Estimated by a model fitted to DFT

| Compound | Space group | System | Method | Remark | Result |
|---|---|---|---|---|---|
| 4H-SiC | - | Cl at a site normally held by C paired with O on the C sublattice at nearest-neighbour distance | surrogate HSE06 | shallow levels aren't counted | position of the +5/+3 level above the VBM 0.49 eV |
| baddeleyite-type HfO2 | - | Nb at a Hf site beside Ag at a Hf site | ML-HSE06 | shallow levels aren't counted | thermodynamic +1/0 level above the valence band 0.69 eV |
| monoclinic ZrO2 | - | Ca atom occupying a Zr site paired with a Ni atom at an interstitial site | ML-HSE06 | shallow levels aren't counted | transition level above valence band (+2/+1) 0.46 eV |
| alpha-quartz SiO2 | P3221 | iron substituting for silicon next to sulfur at an oxygen site | ML-predicted HSE06 | shallow levels aren't counted | transition level above valence band (+3/+2) 0.02 eV |